Predictions of a model fitted to DFT for materials that may not exist

Calculations on an amorphous SiO2/HfO2 gate stack with 75% Y–25% Rb oxide dipole layer with ML-DFT (r2SCAN) (remark: a learned potential made the glass; this method failed a lab check; the HfO2 is largely crystalline) yield a ΔVt of -0.868 V.
With an ML model of the study of adsorption in HSE06+D4 (starting from r²SCAN+rVV10's structures), we obtain for the (312) face of Ba2Sr8Zn intermetallic [C2/m] a ΔE_S* (HSE06+D4) of -3.39 eV.